| formula | space group | theory | luminous transmittance T_lum for a 10 nm thin film [%] |
|---|---|---|---|
| Si3Pt5 | P4/mmm | ML-r²SCAN | 22.5 |
| TbZr2B6 | P6/mmm | ML-r²SCAN | 27.1 |
| SmRu2Si2 | I4/mmm | ML-r²SCAN | 30.6 |
| Y4Zn3GaCu44 | R3m | ML-r²SCAN | 34.2 |
| Sr2RuCuAl4 | Amm2 | ML-r²SCAN | 43.1 |
| MnRhP2 | Pmc21 | ML-r²SCAN | 24.3 |
| LaSnZn2 | P4/mbm | ML-r²SCAN | 19.5 |
| Y2CoPd9 | P4/mmm | ML-r²SCAN | 21.6 |
| MnFeRuSn | I-4m2 | ML-r²SCAN | 20.6 |
| Mg6Ti3InGa2N6 | P6_3/mmc | ML-r²SCAN | 35.5 |
| Zn17Zr17TaN36 | Cm | ML-r²SCAN | 67.5 |
| Y2MgTiN | P4/mmm | ML-r²SCAN | 28.7 |
| Hf9Cu2Re6Pd | P4/mmm | ML-r²SCAN | 25.5 |
| MgZr3Os2 | P4/mmm | ML-r²SCAN | 18.7 |
| CaNiGe | C2/m | ML-r²SCAN | 37.9 |
| RhPdAl2 | P4/mmm | ML-r²SCAN | 49.6 |